At the ML model of the study of a defect (r2SCAN+rVV10, against HSE06's band edges, with one trapped carrier's self-interaction removed) level, Ag at the Mg position (Ag_Mg) in Cd3Mg2TeS4 (space group I-4m2) (remark: further charges may be stable) shows an energy of formation of the defect with the Fermi energy at the gap centre, in the growth limit that favours it of 0.23 eV.
According to ML-r2SCAN with HSE06's shift, amorphous 33.1Ta2O5–49.6TiO2–17.3La2O3 (mol%) (remark: a learned potential made the glass; this method failed a lab check) has an estimated optical band gap (Tauc) of 4.41 eV.
At the ML-DFT (r2SCAN) level, Mg4Ti10Ga3Fe24Ru5 (space group Imm2) shows a G of 76 GPa.
At the ML-r2SCAN+rVV10 level, Be7Al2As2S4Cl6 (space group C222) shows an estimated energy band gap of 3.04 eV.
According to ML-DFT (r2SCAN), Rh4GeSb3 (space group Pm) has an estimated energy band gap of 0.00 eV.
At the ML-DFT (r2SCAN) level, the (021) Au2Te3Al surface (space group C222_1) shows a WF of 5.20 eV.
According to ML-DFT (r2SCAN), In12V2Ti6S21 (space group Pnnm) has a Tr(κL)/3 of the isotopically pure material at room temperature (BTE, r2SCAN functional) of 0.67 W m⁻¹ K⁻¹.
At the ML-r2SCAN+rVV10 level, WSi2N4 monolayer on a Td-WTe2 electrode shows an unrelaxed work of separation W_sep of 0.27 J m⁻².
According to ML-r2SCAN+rVV10, beryllium hypophosphite (Be(H2PO2)2) (space group P4_12_12) has a hole effective mass of 3.9 mₑ.
According to ML-DFT (r2SCAN), Co8As (space group I4/mmm) has a G of 80 GPa.
At the ML-r2SCAN+rVV10 level, Pm-3m Fe4N(111) on P42/mnm TiO2(101) (remark: this method failed a lab check) shows a work per unit area to separate the interface into two free surfaces of 2.44 J m⁻².
According to ML-r2SCAN+rVV10, Zr0.39Hf0.24Ta0.22Si0.15O2.11 glass (remark: a learned potential made the glass) has a density of 6.49 g/cm3.
At the ML-hybrid DFT (HSE06) level, Al3Sr6Ge8N18 (space group P1) shows an estimated energy band gap of 1.55 eV.
According to ML-r2SCAN+rVV10 with HSE06 band edges, hexagonal BN(0001) with a SiTe2(0001) overlayer (remark: this method failed a lab check) has an n-type Schottky barrier height of 3.72 eV.
According to ML-r2SCAN+rVV10 with HSE06 band edges, F at the Se position (F_Se) in gallium selenide (GaSe) (space group R3m) (in the growth that favours it most) (remark: further charges may be stable) has an E_form (EF at midgap) of 1.62 eV.
At the ML-RPBE level, the (10-14) PtPuAs surface (space group P6_3/mmc) shows an OOH adsorption energy (RPBE) of 2.49 eV.